Rough figures, taken from calculations and perturbed at random

Formula; Symmetry; Case; Functional; Remark; Result
4H-SiC; P63mc; Be_Si-F_C pair; approximate HSE06; -; binding energy for E_F pinned at the valence band's top 3.02 eV
ferroelectric orthorhombic HfO2; -; nearest-neighbor pair of La at a Hf site and an Al atom occupying a Hf site; approximate HSE06; "the host may rearrange around Al_Hf–La_Hf(+1); the host may rearrange around La_Hf(+1)"; energy gain upon Al_Hf(0) + La_Hf(+1) → Al_Hf–La_Hf(+1) 1.62 eV